Machine-learning estimates, not calculations

{"formula": "Os(0001) on WC-terminated W2C(110)", "xc": "estimated r2SCAN+rVV10", "remark": "this method has passed no lab check, and failed one on pairs that react", "W_sep [J/m^2]": 4.73}
{"formula": "TlBiS2(0001) covered by LiPd(0001)", "xc": "estimated r2SCAN+rVV10", "remark": "this method failed a lab check: work of separation", "W_sep [J/m^2]": 0.64}
{"formula": "YAlO3(110) covered by Pr2O2S(0001)", "xc": "estimated r2SCAN+rVV10", "W_sep [J/m^2]": 1.22}
{"formula": "FeSn(10-10) covered by Hf(0001)", "xc": "estimated r2SCAN+rVV10", "W_sep [J/m^2]": 3.17}
{"formula": "C2/c Cu6Sn5(001) on Cmcm HfSi2(021)", "xc": "estimated r2SCAN+rVV10", "W_sep [J/m^2]": 1.91}
{"formula": "Bi2Te2S(0001) covered by hexagonal La(0001)", "xc": "estimated r2SCAN+rVV10", "remark": "this method failed a lab check: work of separation", "W_sep [J/m^2]": 1.81}
{"formula": "Sr2Nb5O9(001) covered by NiAl(111)", "xc": "estimated r2SCAN+rVV10", "W_sep [J/m^2]": 1.64}
{"formula": "KAuO2(010) covered by hexagonal ZnS(10-10) [4H polytype]", "xc": "estimated r2SCAN+rVV10", "W_sep [J/m^2]": 0.26}
{"formula": "Ca(001) on NaF(110)", "xc": "estimated r2SCAN+rVV10", "remark": "this method failed a lab check: a work of adhesion's change between two substrates", "W_sep [J/m^2]": 0.71}
{"formula": "Sc(0001) on baddeleyite-structured HfO2(111)", "xc": "estimated r2SCAN+rVV10", "remark": "this method failed a lab check: a work of adhesion's change between two substrates", "W_sep [J/m^2]": 2.08}
{"formula": "InN(10-10) covered by PdGe(011)", "xc": "estimated r2SCAN+rVV10", "remark": "this method failed a lab check: work of separation", "W_sep [J/m^2]": 2.43}
{"formula": "As2Te3(100) covered by Hf3Ge2(111)", "xc": "estimated r2SCAN+rVV10", "remark": "this method failed a lab check: work of separation", "W_sep [J/m^2]": 2.34}